Estimates, from a fitted model

For each compound: ML-estimated lattice thermal conductivity [W/(m K)]; ML-estimated Debye characteristic temperature [K]; ML-estimated melting point [K]; ML-estimated enthalpy of formation ΔH_f [eV/at.]
Pt₀.₉₉Rh₀.₀₁As₂: 19 372 1600 -0.61
Co₂Sb₂TaZn: 3.4 306 1300 -0.29
Mg₃Bi₀.₁₅Sb₁.₈₅ (space group P3̄m1): 0.9 220 1200 -0.48
CaPtP: 3.2 291 1700 -1.2
AgAlLu: 3.8 254 1400 -0.43
BaRb₂Te₂: 1.2 127 1200 -1.5
LuNi₀.₈₇Co₀.₁₃Sb (space group F4̄3m): 3.7 310 1700 -0.9
Mg₆PdRu: 2.3 323 1100 -0.27
RhSb2Te: 3.3 233 1200 -0.37
Cd4SnS6: 1.9 222 1300 -0.68
AgS₂Y: 1.2 244 1500 -1.6
Ce₂F₂₈Hg₈Zr: 0.58 192 740 -2.5
Pb₀.₈₅Sn₀.₁₅S: 0.8 202 1100 -0.49
LuNi0.82Co0.18Sb: 3.8 307 1700 -0.9
Er4Rh7As6: 3.9 304 1900 -1.0